Throughout this document, values are a machine-learned model's estimates of what the named functional would produce, not calculations or measurements. Some random noise has been added.

The neutral-pair binding energy for one Mo atom in an interstitial position paired with a single Ru interstitial at nearest-neighbour distance in silicon, according to ML-predicted HSE06, is 1.1 eV.
Here the neutral complex binding energy for Si with Ta occupying one Si site sitting right next to the Te-on-Si substitution is given by ML-predicted HSE06 as 1.78 eV.
The ML-predicted HSE06 number for the interstitial trapping energy (energy before capture minus energy after, neutral charge states throughout) of the Zr interstitial trapped by a vacancy decorated with three In on adjacent substitutional sites in Si (Fd-3m) is 1.7 eV.
When a vacant site bordered by two Al in substitutional positions in silicon after capturing vanadium at an interstitial site (remark: all defects neutral) is treated with ML-predicted HSE06, the binding energy of the added interstitial is 2.98 eV.
What does ML-predicted HSE06 give for the neutral-state binding energy of the nearest-neighbour pair of Zr substituting for Si and Sn on the Si sublattice in Si (Fd-3m)? about 0.7 eV.
As for the nearest-neighbour configuration of interstitial H and a substitutional Fe atom in silicon, the defect-pair binding energy (all species neutral, positive for attraction) with ML-predicted HSE06 comes out at 2.05 eV.
Our ML-predicted HSE06 estimate of the binding energy (neutral pair relative to its separate neutral parts, positive if bound) for Cr at a site normally held by Si in the first coordination shell of Br at a site normally held by Ge in SiGe is 2.21 eV.
Our ML-predicted HSE06 estimate of the overall binding energy for a monovacancy with one P and two Zn substituted in its first shell in Ge (remark: all defects neutral) is about 3.51 eV.
For the sequential binding energy (energy with which the preformed neutral cluster holds one further neutral interstitial) of one Zr atom in an interstitial position bound to a vacancy whose nearest neighbours include three Mg in Si, ML-predicted HSE06 yields 2.41 eV.
For the pairing energy (isolated neutral defects minus neutral pair, positive if bound) of SiGe, ordered as zinc blende (the real alloy is random) containing Zn occupying one Ge site and Cu substituting for Ge as nearest neighbours, ML-predicted HSE06 yields 0.5 eV.
Q: What is the ML-predicted HSE06 binding energy (separated minus paired, all defects neutral) for SiGe, ordered as zinc blende (the real alloy is random) containing the Ru_Ge substitutional defect and an interstitial W atom as nearest neighbours? A: 1.93 eV.
Density functional theory with ML-predicted HSE06 puts the complex binding energy (sum of the two neutral formation energies minus that of the neutral pair) for an interstitial Ti atom and Ta substituting for Ge in adjacent positions in the Ge lattice at 1.8 eV.
Next is the vacancy-centred N3V cluster in germanium, where ML-predicted HSE06 puts the overall cluster binding energy (all species neutral, positive when more stable than the fully separated parts) at 5.1 eV.
Based on ML-predicted HSE06, the pairwise binding energy for the nearest-neighbour pair of the Nb-on-Si substitution and the Sn_Si substitutional defect in SiGe (F-43m) (remark: all defects neutral) is estimated at 0.5 eV.
Going by ML-predicted HSE06, the binding energy (energy released when two neutral defects form a neutral pair) for the nearest-neighbour configuration of an extra Na atom between lattice sites and Cl occupying one Si site in Si should be 1.48 eV.
